# Properties predicted by machine learning for materials that may not exist (not simulated directly)

tetragonal Ca3FeSn6Au3 in I4mm; ML-r2SCAN meta-GGA; plasma energy ħω_p: 3.39 eV
orthorhombic Hf2Nb6Fe19Pt2Rh in Pca21; ML-r2SCAN meta-GGA; plasma energy ħω_p: 2.13 eV
monoclinic Ca4Ag3Zn in C2/m; ML-r2SCAN meta-GGA; plasma energy ħω_p: 4.37 eV
tetragonal Mg3ZrTl4Cu4 in I4/mmm; ML-r2SCAN meta-GGA; plasma energy ħω_p: 4.72 eV
tetragonal MnRu4P3 in P4/mmm; ML-r2SCAN meta-GGA; plasma energy ħω_p: 4.11 eV
BaLaNi4Al2 in P-6m2; ML-r2SCAN meta-GGA; plasma energy ħω_p: 4.20 eV
LiTh3Mg3HPd in Pm; ML-r2SCAN meta-GGA; plasma energy ħω_p: 2.56 eV
tetragonal MgGa4 in I4/m; ML-r2SCAN meta-GGA; plasma energy ħω_p: 9.41 eV
hexagonal TiNiAs in P-6m2; ML-r2SCAN meta-GGA; plasma energy ħω_p: 3.36 eV
rhombohedral SrIr in R-3m; ML-r2SCAN+rVV10; plasma energy ħω_p: 3.30 eV
monoclinic ScAl2Zn6 in C2/m; ML-r2SCAN meta-GGA; plasma energy ħω_p: 5.34 eV
tetragonal Ca4Mg2Al3Zn6Sn in P-4m2; ML-r2SCAN meta-GGA; plasma energy ħω_p: 4.64 eV
SrCr2As2 in I4/mmm; ML-r2SCAN meta-GGA; plasma energy ħω_p: 3.19 eV
tetragonal BaLa3Pd8 in I4mm; ML-r2SCAN meta-GGA; plasma energy ħω_p: 2.76 eV
U2Ni2Ga in P4/mbm; ML-r2SCAN meta-GGA; plasma energy ħω_p: 2.03 eV
orthorhombic Co4Ni2Pt19Rh5 in Cmcm; ML-r2SCAN meta-GGA; plasma energy ħω_p: 4.10 eV
tetragonal MnPd4Al5 in P4/mmm; ML-r2SCAN meta-GGA; plasma energy ħω_p: 5.64 eV
tetragonal Zr4RhIr3 in I4/mmm; ML-r2SCAN meta-GGA; plasma energy ħω_p: 5.52 eV
hexagonal PtAu in P-6m2; ML-r2SCAN meta-GGA; plasma energy ħω_p: 7.03 eV
orthorhombic Mn2Cu5In in Pbam; ML-r2SCAN meta-GGA; plasma energy ħω_p: 5.56 eV
Mn2NiGa2 in Pm-3m; ML-r2SCAN meta-GGA; plasma energy ħω_p: 5.15 eV
bilayer iridate Sr3Ir2O7 in I4/mmm; ML-r2SCAN meta-GGA; plasma energy ħω_p: 2.80 eV
orthorhombic YMn6Si6 in Pmm2; ML-r2SCAN meta-GGA; plasma energy ħω_p: 1.73 eV
tetragonal Sr6MnGa12Pt3Au17 in P-4m2; ML-r2SCAN meta-GGA; plasma energy ħω_p: 4.11 eV
tetragonal Mo5HfCr2 in I4/mcm; ML-r2SCAN, from the Fermi surface; directionally averaged Drude plasma energy: 3.97 eV
tetragonal HfOs2 in I41/amd; ML-r2SCAN meta-GGA; intraband plasma energy at the r2SCAN level: 4.78 eV
rhombohedral SrIrInGa in R3m; ML-r2SCAN meta-GGA; plasma energy ħω_p: 4.55 eV
monoclinic LaMn4B4 in P2/c; ML-r2SCAN meta-GGA; plasma energy ħω_p: 1.56 eV
rhombohedral Ta2PdW3 in R3m; ML-r2SCAN meta-GGA; plasma energy ħω_p: 3.75 eV
monoclinic Al5Ir in C2/m; ML-r2SCAN meta-GGA; plasma energy ħω_p: 5.29 eV
tetragonal FeRh4Sn5 in P4/mmm; ML-r2SCAN meta-GGA; plasma energy ħω_p: 3.58 eV
rhombohedral Ca4In3 in R-3; ML-r2SCAN meta-GGA; plasma energy ħω_p: 2.76 eV